These calculated values have been blurred a little, so none is exact

Q: What does approximate HSE06 give for substitutional Sn on the Hf site next to substitutional Y on the Hf site in monoclinic hafnium(IV) oxide?
A: The pair binding energy ((Sn<sub>Hf</sub>-Y<sub>Hf</sub>)<sup>3-</sup> formed from Sn<sub>Hf</sub><sup>2-</sup> + Y<sub>Hf</sub><sup>1-</sup>, energy cost of separating the pair) is -0.51 eV.